Estimates, from a fitted model

For each compound: ML-estimated formation enthalpy [eV/atom]; ML-estimated Young's modulus [GPa]
NiSc3Se: -0.96 110
MgAs<sub>2</sub>F<sub>12</sub>: -2.54 28
TlHgF3 (space group Cmmm): -1.65 35
Rb<sub>2</sub>NaNdCl<sub>6</sub>: -2.43 26
Al2TeS4: -0.94 44
Ga3Fe5: -0.15 140
YNbS<sub>4</sub>: -1.56 70
CeS<sub>6</sub>Zr<sub>2</sub>: -1.92 65
Eu<sub>2</sub>Ge<sub>2</sub>O<sub>7</sub> (space group Fd-3m): -2.74 260
Sc<sub>3</sub>Al<sub>2</sub>: -0.48 120
Mg<sub>5</sub>Pb<sub>3</sub>: -0.14 50
Er<sub>2</sub>As<sub>3</sub>IrPt: -1.06 130
Sr4Al3F17: -4.11 80
TbOF: -4.21 180
MnAlRh2: -0.72 220
BaSb<sub>3</sub>: -0.62 47
HfAg<sub>3</sub>: -0.08 120
Ta<sub>3</sub>Si: -0.35 270
Pr<sub>2</sub>Ru<sub>2</sub>S<sub>7</sub>: -1.36 120
H4 Mn1 N1 Se4: -0.28 23
K3B5H2O10: -2.39 52
FeZr: -0.19 170
Cs2F5P: -2.86 14
BaIr<sub>3</sub>: -0.17 120